{"compound": "InxGa1−xAs (x = 0.4375)/AlAs1−xSbx (x = 0.8125) heterojunction grown on InP(001)", "method": "ML-HSE06+SOC", "predicted second layer's gap [eV]": 1.22}
{"compound": "Ti6MnSb", "space_group": "Pm-3", "method": "ML-DFT-r2SCAN", "predicted band gap with spin-orbit coupling [eV]": 0.00}
{"compound": "V2Pd2InBi", "space_group": "I-42d", "method": "ML-r2SCAN shifted to the HSE06 gap", "birefringence at long wavelengths": 0.058}
{"compound": "BiGa2Sr2I3O8", "space_group": "P3, trigonal", "method": "ML-DFT-r2SCAN", "distance to the next conduction band [eV]": 0.82}
{"compound": "ZrCs3OF5", "space_group": "I4mm, tetragonal", "method": "ML-DFT-r2SCAN", "hole mass (in the ab plane) [m_e]": 8.8}
{"compound": "Ni5Ti4Mg", "space_group": "P4/mmm, tetragonal", "method": "ML-DFT-r2SCAN", "wavelength (dip in reflectance) [nm]": 668}
{"compound": "BiAg2InFr4F12", "space_group": "Fm-3m, cubic", "method": "ML-r2SCAN+SOC", "valence spin splitting [meV]": 0.00}
{"compound": "ZrPdCa", "space_group": "P-62m, hexagonal", "method": "ML-DFT-r2SCAN", "least unscreened plasma energy over polarisations [eV]": 2.05}